Calculated results with some random noise added

We ran approximate HSE06 on La on Al's site next to a vacancy of O in α-Al2O3 and found that its stabilization energy of the pair in La_Al(0) + v_O(-1) → La_Al–v_O(-1) is 1.83 eV.
We ran approximate HSE06 on an extra H atom between lattice sites next to H at an interstitial site in zircon, ZrSiO4 and found that its fixed-charge binding energy (q = -2) is -0.12 eV.
When the Mg_Hf-H_i pair in monoclinic HfO2 (P21/c) is calculated with approximate HSE06, the fixed-charge binding energy (q = -3) is -0.21 eV.
When the P-on-N substitution and Ge occupying one Ga site side by side in wurtzite GaN (P63mc) is calculated with approximate HSE06, the pair binding energy for a Fermi level at the conduction band's bottom is -0.12 eV.
We ran approximate HSE06 on Cl on the O sublattice directly beside F on the O sublattice in wurtzite ZnO (P63mc) and found that its binding energy of the neutral pair is -0.45 eV.
We ran approximate HSE06 on a complex of Sb on the Ge site and interstitial F in diamond-cubic Ge (Fd-3m) and found that its neutral binding energy is 1.28 eV.
We ran approximate HSE06 on one H atom in an interstitial position next to the Mg_Ga substitutional defect in zinc-blende GaAs and found that its pair binding energy (Mg_Ga(-1) + H_i(-1) → Mg_Ga–H_i(-2)) is -0.52 eV.
When Bi on Si's site next to S on Si's site in silicon is calculated with approximate HSE06, the binding energy, neutral complex from neutral partners is 1.64 eV.
We ran approximate HSE06 on the first-neighbour pair formed by P occupying one Te site and the P_Te substitutional defect in zinc-blende ZnTe and found that its binding energy (positive if they attract) (between neutral defects) is -0.52 eV.
When the Mg_B-O_N complex in bulk hexagonal BN is calculated with approximate HSE06, the binding energy, neutral complex from neutral partners is 6.64 eV.
When P substituting for Si as a nearest neighbour of a single O interstitial in α-quartz SiO2 (P3221) is calculated with approximate HSE06, the binding energy (positive if they attract) (P_Si(+1) + O_i(0) → P_Si–O_i(+1)) is 0.15 eV.
When B on Si's site next to O on C's site in 3C-SiC (F-43m) is calculated with approximate HSE06, the binding energy (positive if they attract) (between neutral defects) is 3.63 eV.
When the Ga-on-Sn substitution adjacent to a vacancy left by a missing O atom in tetragonal SnO is calculated with approximate HSE06, the binding energy, neutral complex from neutral partners is 0.51 eV.
When boron at a germanium site next to a vacant silicon site in SiGe, ordered as zinc blende (the real alloy is random) is calculated with approximate HSE06, the binding energy of the neutral pair is 0.06 eV.
When a vacancy of La next to interstitial H in hexagonal La2O3 is calculated with approximate HSE06, the binding energy (attraction positive) for v_La(-3) + H_i(-1) → v_La–H_i(-4) is 0.05 eV.
We ran approximate HSE06 on the V_W defect immediately neighbouring Nb occupying one W site in bulk 2H-WSe2 and found that its pair binding energy for a Fermi level at the valence band's top is 0.67 eV.
When the Ti-on-Mg substitution adjacent to Sc on the Mg sublattice in MgO (Fm-3m) is calculated with approximate HSE06, the binding energy (positive if they attract) (Fermi level at the conduction band's bottom) is 1.09 eV.
When Na on the Sr site paired with Na substituting for Sr in tetragonal SrTiO3 (I4/mcm) is calculated with approximate HSE06 (remark: sensitive to the host's soft mode; the perfect host can distort, which the reference lacks), the binding energy at E_F = the conduction band's bottom is -0.12 eV.
When the Sc_Hf-Sc_Hf complex in Hf0.5Zr0.5O2 in hafnia's polar orthorhombic form, with Hf and Zr in alternate (001) planes is calculated with approximate HSE06 (remark: the host may rearrange around Sc_Hf–Sc_Hf(+1); the host may rearrange around Sc_Hf(+1)), the binding energy of the +1 complex is 0.88 eV.
We ran approximate HSE06 on Ca in place of one Ga atom next to an In atom occupying a Ga site in β-Ga2O3 and found that its pair binding energy (Ca_Ga(+1) + In_Ga(0) → Ca_Ga–In_Ga(+1)) is -0.44 eV.
We ran approximate HSE06 on the Ge-on-Si substitution next to Hf occupying one Si site in beta-Si3N4 and found that its pair binding energy at total charge 0 is -0.01 eV.
When Ti replacing a Zr atom beside N at an O site in monoclinic ZrO2 (P21/c) is calculated with approximate HSE06 (remark: N_O–Ti_Zr(+7) may not be converged; the host may rearrange around Ti_Zr(+2)), the charge-conserving binding energy for N_O(+5) + Ti_Zr(+2) → N_O–Ti_Zr(+7) is 1 eV.
When a missing oxygen atom beside silicon on the gallium site in crystalline InGaZnO4, with Ga and Zn ordered in rows is calculated with approximate HSE06, the binding energy (attraction positive) for Si_Ga(+1) + v_O(+2) → Si_Ga–v_O(+3) is -0.49 eV.
We ran approximate HSE06 on Mg on Ga's site next to Zn on Ga's site in zinc-blende GaP and found that its binding energy when E_F lies at mid-gap is -0.39 eV.